ML-r2SCAN gives La2CSe (P-43m) (remark: without LO-TO splitting) a highest zone-center phonon frequency of 330 cm-1.

ML-HSE06 + SOC gives the interface of GaAs with Al0.8125Ga0.1875As0.625P0.375 on GaAs(110) (remark: this method failed a lab check) an electron barrier from the first layer into the second of 0.1 eV.